Calculated results with some random noise added

When Al in interstitial configuration [+3] in ZrSiO4 (zircon-type) is calculated with approximate r2SCAN, the migration barrier (along [0 0 1]) is 0.26 eV.